Estimates, from a fitted model

Columns: ML-estimated thermal conductivity λ [W/(m K)]; ML-estimated formation enthalpy [eV/atom]; ML-estimated bulk modulus K [GPa]
Ge2.96Si0.04Te4Sn: 1.06 -0.23 33.7
Bi2 Ca2 O2 Se3: 1.15 -1.58 48.3
strontium zirconium selenide: 0.94 -1.84 61
Ca3 S7 Zr2: 1.73 -2.09 65
MnAsS3: 2.80 -0.53 32.0
O8 Tl1 W2 Y1: 2.08 -2.50 118
Ti0.15Al0.85N: 10.4 -1.64 186
Be1 Se2 Zn1 (I-42d): 8.8 -0.89 76
In6 Nd3 S7 Se9: 0.89 -1.13 49.5
Tl3P (P212121): 5.1 -0.03 25.5
TmCdSiAsP2: 2.82 -0.67 74
SnSe0.89S0.11: 1.10 -0.45 34.0
Bi3 La5 O12 Se9: 1.48 -1.99 67
Bi6 S13 Sr4: 0.86 -1.03 43.8
GdInS3: 1.14 -1.52 75
Cu3 Ge1 P7: 4.22 -0.17 85
H2 Na2 O8 Si2 Ti1: 1.82 -2.58 56
Ba4 F10 Pd1: 1.99 -3.66 58
Ag2 O2 Sr1: 1.39 -1.33 77
Al5 O12 Pr3 (Ia-3d): 8.2 -3.61 176
YbMn2Bi2: 2.92 -0.36 39.2
Ca4 Dy3 Nd1 O10: 1.50 -3.60 121
Cs1 Fe3 O21 S8: 2.24 -1.48 28.3
cobalt(II) telluride: 15.1 -0.20 81
LiGaSe0.5O1.5: 5.9 -1.99 74
Ge1 Se3 Si1: 1.64 -0.44 21.8
F8 In1 Lu1 Na2: 1.96 -3.41 65
KBeBi: 6.3 -0.22 27.8
Ca1 Hg1 O2: 6.2 -1.95 72
Br2 O3 W1 Zn2: 2.97 -1.60 31.8
Se4 Sn1 Zn2: 2.41 -0.66 37.9
CuBiSeCl2: 0.82 -0.69 41.2